Calculated results with some random noise added

Calculations on the La interstitial [+3] in ZrSiO4 (zircon-type) with approximate r2SCAN (remark: In r2SCAN a form with the displaced host atom further from the guest, or the host further rearranged, lies up to 0.2 eV below the lowest compact form) yield a migration energy (along [0 0 1]) of 1.67 eV.
With approximate r2SCAN, we obtain for Cl on O moving with a neighbouring V_O in the +3 charge state in tetragonal SrTiO3 (remark: The guest and the vacancy have formal charges of one sign, so they may repel, and be kept together only by the definition) a diffusion barrier (in all three dimensions) of 0.5 eV.
Calculations on interstitial copper diffusion in BN (F-43m) (zinc-blende, charge +1) with approximate r2SCAN yield a kinetic barrier to long-range diffusion (in all three dimensions) of 0.75 eV.
With approximate r2SCAN, we obtain for migration of interstitial Ga in SiGe (F-43m) (ordered zinc-blende, charge +1) a migration barrier (in all three dimensions) of 1.77 eV.